ML-DFT (r2SCAN) gives CoIr12Rh2 in C2/m an estimated energy band gap of 0.0 eV.
ML-r2SCAN+rVV10 gives K3Rb6Sc2InO9 in P1 an estimated energy band gap of 2.6 eV.
ML-r2SCAN+rVV10 predicts that GaRhS3 in R-3, rhombohedral has an estimated energy band gap of 0.9 eV.
ML-DFT (r2SCAN) gives La7ZnZr8N16 in P-6m2, hexagonal an estimated energy band gap of 0.0 eV.
ML-r2SCAN+rVV10 predicts that TlGeS2 in Pnma, orthorhombic has an estimated energy band gap of 1.6 eV.
ML-r2SCAN+rVV10 predicts that Sr3CuAg2 in Cmcm, orthorhombic has an estimated energy band gap of 0.0 eV.
ML-DFT (r2SCAN) gives Sc2CuAu3 in P4mm an estimated energy band gap of 0.0 eV.
ML-DFT (r2SCAN) gives Sr2HgVO6 in P2_1/c, monoclinic an estimated energy band gap of 0.0 eV.